Surrogate-model predictions for known or invented materials (not first-principles results).

[ML-DFT (r2SCAN)] triclinic Ca2Fe2TaN5 (P1, No. 1): hole mass = 2.47 m_e
[ML-DFT (r2SCAN)] orthorhombic MgHgTe2 (Pna2_1, No. 33): hole mass = 0.88 m_e